Calculated results with some random noise added

monoclinic HfO2 [P21/c], W on the Hf site beside substitutional Lu on the Hf sublattice by approximate HSE06 => -1/-2 charge-state transition energy above the VBM 4.72 eV